Rough figures, taken from calculations and perturbed at random.

Note on antimony occupying the arsenic site at the boundary between the Al₀.₅Ga₀.₅As layer and the underlying GaAs(001) (2D concentration of 0.78×10¹⁴ atoms per cm²): interfacial segregation energy relative to bulk GaAs with approximate DFT-r2SCAN is about 0.0 eV.
Our approximate DFT-HSE06 estimate of the interfacial segregation energy relative to bulk Si₀.₅Ge₀.₅ for Pb in place of Ge or Si at the interface of Si0.5Ge0.5 on Si(111) (1.95×10¹⁴ per cm²) (remark: the alloy is an ordered stand-in) is about -0.06 eV.
Within the approximate DFT-r2SCAN approximation, the interfacial segregation energy (Si bulk reference) for substitutional Sb on Ge or Si sites at the Si₀.₅Ge₀.₅/Si(111) interface (2D concentration of 1.95×10¹⁴ atoms per cm²) (remark: the alloy is an ordered stand-in) takes the value about 0.0 eV.
With exchange and correlation described by approximate DFT-r2SCAN, the interfacial segregation energy relative to bulk Si₀.₅Ge₀.₅ for substitutional Al on Ge or Si sites at the Si₀.₅Ge₀.₅/Ge(001) interface (2D concentration of 0.78×10¹⁴ atoms per cm²) (remark: the alloy is an ordered stand-in) is about -0.19 eV.
Modelling the Fe-on-Al or Fe-on-Ga substitutional defect at the interface of AlAs on (001) GaAs (2D concentration of 1.56×10¹⁴ atoms per cm²) with approximate DFT-HSE06, one finds that the interfacial segregation energy relative to bulk AlAs is about -0.05 eV.
If you need the interfacial segregation energy relative to bulk Si₀.₅Ge₀.₅ for substitutional Al on Ge or Si sites at the Si₀.₅Ge₀.₅/Ge(001) interface (2D concentration of 1.55×10¹⁴ atoms per cm²) (remark: the alloy is an ordered stand-in), approximate DFT-HSE06 gives -0.20 eV.
With approximate DFT-r2SCAN, the interfacial segregation energy relative to bulk Si₀.₇₅Ge₀.₂₅ for Tl in place of Ge or Si at the interface of Si0.75Ge0.25 on Si(001) (1.69×10¹⁴ per cm²) (remark: the alloy is an ordered stand-in) is 0.04 eV.
With exchange and correlation described by approximate DFT-r2SCAN, the interfacial segregation energy (Si bulk reference) for Na (interstitial) at the boundary between the Si₀.₇₅Ge₀.₂₅ layer and the underlying Si(001) (2D concentration of 0.84×10¹⁴ atoms per cm²) (remark: the alloy is an ordered stand-in) is -0.1 eV.
